Estimates for ideal, clean interfaces

Calculations on P6_3/mmc Zr(10-11)/Pm-3m MgAg(100) with surrogate r²SCAN+rVV10 yield a W_sep of 2.56 J/m^2. With surrogate r²SCAN+rVV10, we obtain for P3_121 Te(10-10)/Pm-3m CsBr(110) a W_sep of 0.27 J/m^2. With surrogate r²SCAN+rVV10, we obtain for Fm-3m PaAs(100)/P6/mmm YSi2(11-20) a W_sep of 1.53 J/m^2. With surrogate r²SCAN+rVV10, we obtain for Li(110) on top of ScB2(10−11) (remark: this method has passed no lab check, and failed one on pairs that react) a W_sep of 1.89 J/m^2. With surrogate r²SCAN+rVV10, we obtain for Pm-3m LaPb3(111)/Fm-3m Pd(111) a W_sep of 3.02 J/m^2. With surrogate r²SCAN+rVV10, we obtain for Pnma SrSnO3(001) on P21/c Pb2O3(100) a W_sep of 0.98 J/m^2. With surrogate r²SCAN+rVV10, we obtain for Pmmn Cu3Al(021) on Immm Sr2PdO3(001) (remark: this method failed a lab check: work of separation) a W_sep of 1.55 J/m^2. With surrogate r²SCAN+rVV10, we obtain for Pm-3m YMg(100) on I4/mcm Ta2Ni(211) a W_sep of 3.25 J/m^2.